Surrogate-model predictions

We ran ML-estimated HSE06 on the Fe interstitial carrying total charge +2 in Y3Al5O12 (Ia-3d) (garnet) and found that its kinetic barrier to long-range diffusion is 0.77 eV. When Sb on interstitial sites in the +1 charge state in α-Al2O3 is calculated with ML-predicted HSE06, the migration enthalpy is 2.07 eV.